Task: estimate the ML-r2SCAN+rVV10 result for TiOsSb (P-62m, hexagonal).
Answer: modulus of rigidity 63 GPa

Task: estimate the ML-r2SCAN+rVV10 result for the TaC(100)–ML PtTe$_{2}$ interface.
Answer: W$_{ad}$ (unrelaxed) 0.96 J m-2

Task: estimate the ML-HSE result for amorphous Ta53Sb47 oxide (remark: a learned potential made the glass).
Answer: estimated bandgap energy with band tails included 4.16 eV

Task: estimate the ML-r2SCAN+rVV10 result for Rb$_{3}$BiSe$_{3}$ (P2$_{1}$3, cubic).
Answer: ΔE$_{f}$ -1.12 eV/atom

Q: What does ML-r2SCAN+rVV10 give for amorphous P$_{61}$S$_{39}$ (remark: a learned potential made the glass)?
A: The dens. is 2.23 g/cm^3.

Q: What does ML-r²SCAN give for the neutral point defect Vac$_{In}$ in Ir$_{2}$VIn (P4/mmm, tetragonal) (In-rich)?
A: The formation energy E$_{f}$ is 1.63 eV.

Q: What does ML-r2SCAN+rVV10 give for the Au(111)–ML MoTe$_{2}$ interface?
A: The W$_{ad}$ (unrelaxed) is 0.77 J m-2.

Q: What does ML-r2SCAN+rVV10 give for Fm-3m LuS(100) on top of Immm Nb$_{3}$B$_{4}$(001) (remark: this method failed a lab check)?
A: The ideal work of separation is 2.37 J m-2.

Task: estimate the ML-r2SCAN+rVV10 with HSE06 band edges result for Fm-3m NaBr(100) on top of P6$_{3}$/mmc MoS$_{2}$(0001).
Answer: ΔE$_{v}$ (NaBr relative to MoS$_{2}$) -1.18 eV

Task: estimate the ML-HSE result for Rb3Sb (P63/mmc).
Answer: high-frequency relative permittivity 6.09

Task: estimate the ML-r²SCAN result for Be in dilute solid solution in bcc gold.
Answer: ΔH$_{sol}$ (elemental solute reference) -0.10 eV

Task: estimate the ML-r²SCAN result for amorphous (Al$_{2}$O$_{3}$)$_{0.46}$(Ga$_{2}$O$_{3}$)$_{0.31}$(MgO)$_{0.23}$ (remark: a learned potential made the glass).
Answer: energy of formation (E$_{form}$) -2.77 eV/atom

Q: What does ML-r²SCAN give for amorphous Ni$_{73}$La$_{27}$ (remark: a learned potential made the glass)?
A: The dens. is 7.95 g/cm^3.

Q: What does ML-r2SCAN+rVV10 give for Rb$_{6}$H$_{3}$BrCl$_{2}$O$_{3}$ (P2$_{1}$/m, monoclinic)?
A: The average electron effective mass is 0.47 mₑ.

Task: estimate the ML-r2SCAN+rVV10 with HSE06 band edges result for Fm-3m MgSe(100) on top of P4$_{2}$/mnm TiO$_{2}$(100).
Answer: ΔE$_{v}$ (MgSe relative to TiO$_{2}$) 2.48 eV

Q: What does ML-HSE give for Mg$_{3}$Hg(SO$_{4}$)$_{4}$ (P-4m2, tetragonal)?
A: The estimated energy band gap is 4.53 eV.